Machine-learning estimates, not calculations

ErMg(110) (Pm-3m)/Ge(100) (Fd-3m) interface; estimated r2SCAN+rVV10 (remark: this method failed a lab check: work of separation); work of separation: 2.45 J m-2
RhSi(110) (P213)/PdCu3(110) (Pm-3m) interface; estimated r2SCAN+rVV10; work of separation: 3.42 J m-2
GaN(11-20) (P63mc)/Ga2AsP(100) (P-4m2) [zincblende (110)] interface; estimated r2SCAN+rVV10; work of separation: 1.36 J m-2
Fm-3m Na2S(110) on F-43m BAs(110); estimated r2SCAN+rVV10; work of separation: 0.78 J m-2